The Ni vacancy (V_{Ni}) in Ni-Ga compound NiGa (P213) was studied in ML-r2SCAN with HSE06 band edges (remark: further charges may be stable), where its transition level ε(-1/0) measured from the VBM equals 0.40 eV.
Pt3Si on SiGe(001) was studied in ML-r2SCAN with HSE06 band edges (remark: this method failed a lab check), where its φBn equals 0.82 eV.